Estimates, from a fitted model

For each compound: ML-estimated incompressibility [gigapascals]; ML-estimated Vickers hardness [gigapascals]; ML-estimated Debye temperature [K]; ML-estimated ΔH_f [eV/atom]
BaAuIn = 46 2.2 170 -0.64
MnGe(OH)6 = 64 2.4 470 -1.4
Sn34Rh11 = 100 3.6 260 -0.36
LiHo2H5 = 67 4.8 400 -0.64
Rb2CrS4 = 16 1.2 180 -1.0
silane = 3.5 1.0 220 0.03
NaFe1.8Ti0.2O4 = 100 5.3 460 -1.9
NdY (R-3m) = 37 0.51 190 -0.06
AgTe4Pt = 49 1.7 180 -0.18
dichlorine monoxide = 9 0.9 160 0.02
EuH = 28 1.4 230 -0.53
Eu2Ga2Co6Sb8O27 = 120 9 410 -1.8
SrV3W6 = 190 9 310 0.07
Mo3Sb5.33Te1.67 = 110 4.7 290 -0.17
Gd2NiPtO6 = 180 9 380 -2.4
Si0.083Sn0.747V0.155S2 = 27 2.1 230 -0.56
Zn3Se2 = 56 1.8 250 -0.55
Cs2SeI6 = 12 0.66 100 -0.77
HoNb3Se7 = 79 3.6 250 -1.2
Sb1.6As6.4S8.1 = 16 0.73 190 -0.18
Mn2Cu6Mo9O6 = 180 6.5 330 -0.71
BaCe0.9Y0.1O2.925 = 110 6.4 370 -3.5
Tl5Br7 = 15 0.23 110 -0.9
BaTi2 = 33 1.7 180 0.11
V6AlGeC4 = 200 5.4 670 -0.55
HfSi0.7252Ge0.2417 = 150 10 380 -0.8
Cr5SnN2 = 180 8 460 -0.36
Gd0.98Pr0.02S = 100 3.9 270 -2.3
NaAl0.87Fe0.13Si2O6 = 130 13 730 -3.1
NbSi1.7Cu0.3 = 180 10 590 -0.54
FeSn(SeH)6 = 19 1.3 190 -0.23
Ni0.99Mg0.01F2 (P4_2/mnm) = 120 3.1 470 -2.3